Machine-learning estimates, not calculations

Task: estimate the ML-predicted HSE06 result for the Re_Zr-Zr_i complex in Hf0.5Zr0.5O2 in hafnia's polar orthorhombic form, with Hf and Zr in alternate (001) planes.
Answer: Fermi-level-dependent binding energy at mid-gap 0.07 eV

Task: estimate the estimated HSE06 result for Ti substituting for B paired with W replacing a B atom in hexagonal BN.
Answer: binding energy (positive if they attract) (Ti_B(0) + W_B(0) → Ti_B–W_B(0)) 1.43 eV

Q: What does surrogate HSE06 give for O at a F site beside Be at a Ca site in fluorite CaF2?
A: The stabilization energy of the pair in Be_Ca(0) + O_F(-1) → Be_Ca–O_F(-1) is 0.76 eV.

Task: estimate the surrogate r2SCAN result for B_N + V_N complex in WC-type TaN.
Answer: migration enthalpy 4.56 eV